formula  symmetry  case  functional  remark  result
film of Be3Co on amorphous ZrO2, with 4.5 interfacial O atoms per nm²  -  -  ML-r2SCAN  a learned potential made the glass  ideal work of separation with unrelaxed surfaces 3.90 J m⁻²
monoclinic Ti3C2N  C2/c, #15  -  ML-r2SCAN  -  Drude plasma energy ħΩ_p 5.10 eV
amorphous Fe61Si20B14Nb5  -  -  ML-r2SCAN  a learned potential made the glass  formation energy per atom -0.08 eV/atom
(110) triclinic Pd8BiSe2 surface  P-1, #2  -  ML-r2SCAN  -  workfunction 4.74 eV
β-(InxGa1−x)2O3 (x = 0.125)/β-AlxIn1−xGaO3 (x = 0.5) interface on β-In2O3(010)  -  -  an ML model of a dielectric-dependent hybrid + SOC  this method failed a lab check  VBO (β-In0.25Ga1.75O3 − β-Al0.5In0.5GaO3) -0.16 eV
monoclinic K2Rb4Y2Pu3Te12Ir  P2/m, #10  -  ML-r2SCAN+rVV10  -  effective hole mass 1.60 m0
Ra3Ti5Al7O17  Cmmm  neutral Ra vacancy, Ra-rich  ML-r2SCAN  -  defect formation enthalpy ΔHf 2.62 eV
orthorhombic AuZn3  Pmmn, #59  -  ML-r2SCAN  -  estimated bandgap energy 0.00 eV
orthorhombic Mg2Pd3Ga  Pmmn, #59  -  ML-r2SCAN  -  bulk elastic modulus 114 GPa
4H SiC(0001)B on a hexagonal MoS2(0001) substrate  -  -  ML-r2SCAN+rVV10  this method failed a lab check  ideal work of separation 0.73 J m⁻²
orthorhombic AsOF  P212121, #19  -  ML-HSE06  -  estimated bandgap energy 5.35 eV
Fd-3m NdPt2(111) on P4/nmm LaSF(001)  -  -  ML-r2SCAN+rVV10  this method failed a lab check  ideal work of separation 1.62 J m⁻²